Estimated by a model fitted to DFT

Q: What does estimated hybrid DFT (HSE06) give for W on Al's site next to Zr on Al's site in alpha-Al2O3 (R-3c) (remark: shallow levels aren't counted)?
A: The transition level (+3/+4) above E_v is 1.95 eV.

Q: What does ML-hybrid DFT (HSE06) give for interstitial Be next to interstitial Cr in 3C-SiC (F-43m) (remark: shallow levels aren't counted)?
A: The transition level (+3/+4) above E_v is 0.11 eV.

Q: What does surrogate hybrid DFT (HSE06) give for interstitial H next to interstitial Mn in monoclinic HfO2 (P21/c) (remark: shallow levels aren't counted)?
A: The transition level (+3/+4) above E_v is 1.81 eV.